Surrogate-model predictions for possibly hypothetical materials (not first-principles results).

According to ML-HSE06 hybrid DFT, monoclinic Be₂CaCsH₆N₅Na₂ (P2₁/c) has a clamped-ion dielectric permittivity ε(∞) of 3.1.
At the ML-r2SCAN meta-GGA level, triclinic lutetium silver bismuth oxide Lu₄Ag₆Bi₂O₁₁ (P1) shows a clamped-ion dielectric permittivity ε(∞) of 6.3.
At the ML-HSE06 hybrid DFT level, monoclinic calcium titanium oxide CaTi₃O₈ (Cm) shows a clamped-ion dielectric permittivity ε(∞) of 4.4.
At the ML-r2SCAN meta-GGA level, monoclinic magnesium niobium sulfide Mg₃Nb₂S₈ (C2/c) shows an ion-clamped dielectric constant (r²SCAN) of 7.6.
At the ML-HSE06, on the structure from r2SCAN+U level, rhombohedral aluminum tantalum oxide Al₃₁TaO₄₈ (R3) shows a high-frequency dielectric constant (HSE06) of 3.2.
At the ML-r2SCAN meta-GGA level, monoclinic barium zinc tin oxide BaZn₂Sn₂O₇ (Pc) shows a clamped-ion dielectric permittivity ε(∞) of 4.1.
According to ML-r2SCAN meta-GGA, orthorhombic CdO₇Pb₂Pd₂Zr (Pna2₁) has a clamped-ion dielectric permittivity ε(∞) of 7.2.
According to ML-HSE06 hybrid DFT, triclinic Ag₃Ce₄Na₃Np₂S₁₂ (P1) has a clamped-ion dielectric permittivity ε(∞) of 5.7.
At the ML-HSE06 hybrid DFT level, tetragonal strontium indium oxide Sr₄In₆O₁₃ (I4₁/a) shows a clamped-ion dielectric permittivity ε(∞) of 3.7.
At the ML-r2SCAN meta-GGA level, monoclinic iron platinum antimonide FePtSb₆ (C2/m) shows a clamped-ion dielectric permittivity ε(∞) of 26.
According to ML-r2SCANh, tetragonal zinc mercury telluride ZnHgTe₂ (I4̄2d) has a clamped-ion dielectric permittivity ε(∞) of 9.
According to ML-r2SCAN meta-GGA, trigonal sodium barium sulfide Na₂BaS₂ (P3̄m1) has an ion-clamped dielectric constant (r²SCAN) of 3.8.